Surrogate-model predictions

We ran estimated HSE06 on Si replacing a C atom paired with a Na atom at an interstitial site in 4H-SiC and found that its energy released by the reaction Si_C(0) + Na_i(+1) → Si_C–Na_i(+1) is 0.27 eV.
When a complex of substitutional iron on the titanium sublattice and interstitial fluorine in antiferrodistortive SrTiO3 is calculated with ML-estimated HSE06, the binding energy with pair and constituents neutral is 0.44 eV.